Properties predicted by machine learning for materials that may not exist (not first-principles results):

According to ML-r2SCAN+rVV10, a-Ti–Sb–Se (37 at.% Ti, 33 at.% Sb and 30 at.% Se) (remark: a learned potential made the glass) has a formation energy relative to the pure elements of -0.53 eV atom⁻¹. According to ML-r²SCAN, RhAs in contact with Si (110) has an interfacial energy γ of 0.00 J/m². According to ML-r²SCAN, LaZn5 [Cc] has an electron-phonon resistivity at 300 K of 41.6 μΩ·cm. At the ML-r²SCAN level, the (001) surface of MnCu8 [I4/mmm] shows a r2SCAN-calculated adsorption energy E_ads for OH of -0.62 eV. At the ML-GGA-PBEsol level, a (101) slab of YHfGa3Pt [Pnma] shows an E_vac − EF of 3.89 eV. According to ML-r²SCAN, Na3PtSc3O8 [R-3m] (remark: without LO-TO splitting) has a highest optical phonon frequency at Γ of 597 cm-1. According to ML-r²SCAN, NaCuCdF6 [Imma] has an electron band mass of 5.4 m₀. According to ML-r2SCAN with hybrid band edges, GaN covered by a-La0.9Y0.1O1.29N0.14 (remark: a learned potential made the glass; this method failed a lab check) has an electron barrier height of 1.18 eV. At the ML-r2SCAN+rVV10 level, a neutral Ga vacancy (V_Ga) in GaSe2 [I41] (Ga-rich) shows an E_form of 2.68 eV. According to ML-r2SCAN+rVV10, Pt3Si2P4 [C2/c] (remark: without LO-TO splitting) has a highest optical phonon frequency at Γ of 549 cm-1. According to ML-RPBE, a (0001) slab of tantalum trialuminide (TaAl3) [P63/mmc] has a ΔE_ads(CO) at the RPBE level of -1.61 eV. According to ML-r2SCAN with HSE06 band edges, an O vacancy (V_O) in SrLaMgSbO6 [Pc] (remark: further charges may be stable) has a (0/+) charge transition level above the VBM of 2.72 eV. At the ML-r²SCAN level, K2Fe2Si2O7(O2) [P-1] (remark: without LO-TO splitting) shows a highest optical phonon frequency at Γ of 1020 cm-1. At the ML-HSE06+SOC level, the GaAs/GaP0.3125As0.6875 heterojunction, (001) orientation, at the in-plane lattice constant of ZnSe (remark: this method failed a lab check) shows a conduction band offset (second layer relative to the first layer) of 0.18 eV. According to ML-r2SCAN with HSE06's shift, a-GaGeSiOx (Ga:Ge:Si = 43:31:26) (remark: a learned potential made the glass; this method failed a lab check) has an estimated optical band gap (Tauc) of 4.27 eV. At the ML-r²SCAN level, (Eu,B)Ox-inserted amorphous SiO2/HfO2 (inserted cations: 50% Eu, 50% B) (remark: a learned potential made the glass; this method failed a lab check; the HfO2 is largely crystalline) shows a threshold voltage shift of -0.354 V. At the ML-r2SCAN+rVV10 level, a CdP2 (100)/YPd3 (110) stack (remark: this method failed a lab check) shows an interfacial work of separation of 2.26 J/m². According to ML-r²SCAN, CoIr2O4 [Pc] has an electron band mass of 2.77 m₀. At the ML-r2SCAN+rVV10 with HSE06 band edges level, the wolframite-structured MgWO4 (−111)/Ru (0001) interface shows an electron Schottky barrier of 1.04 eV. According to ML-r2SCAN with HSE06 band edges, N incorporated on the O sublattice (N_O) in AgV3O8 [C2/m] (remark: further charges may be stable) has a (-/0) charge transition level above the VBM of 0.89 eV. At the ML-r2SCAN+rVV10 level, La6U9Sn12As8 [C2/m] shows a plasma energy of 1.48 eV. According to ML-HSE, Cl incorporated on the Se sublattice (Cl_Se) in Li3AsSe4 [Pmn21] (remark: further charges may be stable) has a (-/0) charge transition level above the VBM of 1.36 eV. At the ML-HSE level, K2LaScIn3SbS10 [P-1] shows an estimated bandgap energy of 2.70 eV. At the ML-HSE06+SOC level, the Cd0.25Mg0.75S0.5625Te0.4375/AlSb0.875As0.125 heterojunction, (001) orientation, at the in-plane lattice constant of GaSb (remark: this method failed a lab check) shows a valence band offset (first layer relative to the second layer) of -1.27 eV.